ML-r2SCAN predicts that the Tb<sub>2</sub>Sr<sub>2</sub>O<sub>2</sub>S<sub>3</sub> (101) surface (space group C2/m) has a surface energy per unit area of 0.6 J m-2. ML-HSE06 predicts that sodium chromium selenide (Na<sub>7</sub>Cr<sub>8</sub>Se<sub>16</sub>) (space group R-3m) has an estimated E<sub>g</sub> of 0.4 eV.